ML-r2SCAN+rVV10 with HSE06 band edges predicts that cubic SiGe(110)/tetragonal Ca3BN3(110) has a valence offset (film less substrate) of 0.6 eV.
ML-r2SCAN+rVV10 gives amorphous Si28As22Se50 (remark: a learned potential made the glass) a formation energy of -0.2 eV/atom.
ML-DFT-r2SCAN gives the a-SiO2/a-HfO2 heterostructure with a ternary oxide interlayer of 75 cation% Mo and 25 cation% Ca (remark: a learned potential made the glass; this method failed a lab check; the HfO2 is largely crystalline) a threshold shift of -0.42 V.
ML-r2SCAN+rVV10 predicts that amorphous W58Ag28Si14 oxide (remark: a learned potential made the glass) has a Young's modulus of 41 GPa.
ML-DFT-r2SCAN gives a dilute La solute in Au (space group Fm-3m) a heat of solution from its element of -2.2 eV.
ML-r2SCAN+rVV10 and PBEsol+U gives K3Y3TeS8 (space group P21) an electronic permittivity of 6.0.
ML-r2SCAN+rVV10 with HSE06 band edges gives a vacant Ag site (Va(Ag)) in tetragonal AgFe5Se8 (space group P-42m) (Δμ at the growth limit of lowest defect ΔH_f) (remark: further charges may be stable) a formation energy with Fermi level in mid gap of 0.3 eV.
ML-r2SCAN with HSE06 band edges predicts that substitutional F on the O site (F(O)) in rhombohedral gallium oxide (space group R-3c) (remark: further charges may be stable) has a transition level above valence band (+1/0) of 4.6 eV.
ML-DFT-r2SCAN gives Ni2Ga3AlO8 (space group R-3m) a formation energy of -2.1 eV/atom.
ML-DFT-r2SCAN predicts that a dilute Pt solute in body-centered cubic tungsten has a heat of solution from its element of 0.9 eV.
ML-DFT-r2SCAN gives cubic Ni4Ru7P6 (space group Im-3m) a plasma frequency of 2.5 eV.
ML-DFT-HSE06 predicts that orthorhombic Cu2PtSe4 (space group Imma) has a predicted band gap of 0.0 eV.
ML-DFT-r2SCAN gives Zr16Ga4C7N2O3 (space group P-6m2) a bulk modulus of 180 GPa.
ML-DFT-r2SCAN gives cubic Ca4BiSb3 (space group Pm-3m) a resistivity at 300 K of 41 μΩ cm.
ML-r2SCAN with HSE06 band edges gives a vacant Ge site (Va(Ge)) in orthorhombic Y4HgGe5S14 (space group Pmn2_1) (Δμ at the growth limit of lowest defect ΔH_f) (remark: further charges may be stable) a formation energy with Fermi level in mid gap of 1.2 eV.
ML-r2SCAN+rVV10 with HSE06 band edges predicts that the Zr(0001)/rock salt-type NaCl(110) interface has an electron barrier of 1.4 eV.